Surrogate-model predictions

Task: estimate the estimated r2SCAN+rVV10 result for In (110)/SrCaGe (100) (remark: this method failed a lab check: work of separation).
Answer: separation work 1.32 J/m^2

Q: What does estimated r2SCAN+rVV10 give for Fm-3m ThSe(100) on Fm-3m LaS(100)?
A: The separation work is 1.43 J/m^2.

Q: What does estimated r2SCAN+rVV10 give for SnSe₂ (0001)/MgAl₂C₂ (0001)?
A: The separation work is 0.66 J/m^2.

Q: What does estimated r2SCAN+rVV10 give for Fm-3m K2O(110) on Pnma PrScO3(100)?
A: The separation work is 1.01 J/m^2.

Task: estimate the estimated r2SCAN+rVV10 result for V (110) bonded to PtSi (210) (MnP type) (remark: this method has passed no lab check, and failed one on pairs that react).
Answer: ideal work of separation (W_sep) 3.86 J/m^2

Task: estimate the estimated r2SCAN+rVV10 result for Hf₃Ge (110)/LuS (100).
Answer: separation work 2.74 J/m^2

Q: What does estimated r2SCAN+rVV10 give for WN (101̄0)/GdAlO₃ (001) (remark: this method failed a lab check: work of separation)?
A: The separation work is 1.62 J/m^2.

Task: estimate the estimated r2SCAN+rVV10 result for P63/m Ti3Se4(10-10) on R-3m SrZrN2(10-14) (remark: this method failed a lab check: work of separation).
Answer: separation work 1.6 J/m^2

Q: What does estimated r2SCAN+rVV10 give for YAg (110)/YPt₂ (110)?
A: The separation work is 3.04 J/m^2.

Q: What does estimated r2SCAN+rVV10 give for Pt (100)/Ni₂B (110)?
A: The separation work is 4.36 J/m^2.

Task: estimate the estimated r2SCAN+rVV10 result for Ag (100)/Fe₃O₄ (100).
Answer: separation work 1.32 J/m^2

Task: estimate the estimated r2SCAN+rVV10 result for F-43m ScNiSb(100) on Pm-3m BaSnO3(100).
Answer: separation work 2.19 J/m^2

Task: estimate the estimated r2SCAN+rVV10 result for PrHg (111)/Be₂C (111) (remark: this method failed a lab check: work of separation).
Answer: separation work 1.27 J/m^2

Task: estimate the estimated r2SCAN+rVV10 result for MoGe₂ (001)/Nb₄N₅ (100).
Answer: separation work 2.26 J/m^2

Task: estimate the estimated r2SCAN+rVV10 result for Nb₅N₆ (0001)/ZrRu (111).
Answer: separation work 3.4 J/m^2

Task: estimate the estimated r2SCAN+rVV10 result for HfW₂ (100)/HoTl (110).
Answer: separation work 3.51 J/m^2